Within ML-r²SCAN, the Na$_{3}$PSe$_{8}$Tl$_{3}$V (010) surface in Pnma is found to have an ionization energy of 4.9 eV.
the Ga$_{18}$Mo$_{2}$O$_{36}$W (0001) surface in P-3 was studied in ML-r²SCAN, where its ionization energy equals 7.9 eV.
Within ML-r2SCAN+U+rVV10, the (001) surface of Cs2Ni5Al2V2O14 in P-1 is found to have an ionization energy of 3.2 eV.
Within ML-r²SCAN, the SSe$_{2}$Zn$_{3}$ (100) surface in Cmc2$_{1}$ is found to have an ionization energy of 6.2 eV.
the CaLu$_{24}$O$_{48}$Sr$_{11}$ (100) surface in Imm2 was studied in ML-r²SCAN, where its ionization energy equals 4.4 eV.
the Ga$_{3}$InO$_{6}$ (010) surface in P-1 was studied in ML-r²SCAN, where its ionization energy equals 7.0 eV.
The (0001) surface of MoGa2S4 in P-3m1 was studied in ML-r2SCAN+rVV10, where its ionization energy equals 5.0 eV.
the AgCsH$_{2}$ (102) surface in I-42d was studied in ML-r²SCAN, where its ionization energy equals 3.7 eV.